# Neural-network predictions for materials that may not exist

ML-r2SCAN predicts that a Cd/BAs(001) Schottky contact has an interfacial energy of 0.5 J m⁻².